Ba3PtZrS6 (Cc) by ML-r²SCAN+rVV10 (remark: without LO-TO splitting) => highest phonon wavenumber at q = 0 (without LO–TO splitting) 376 1/cm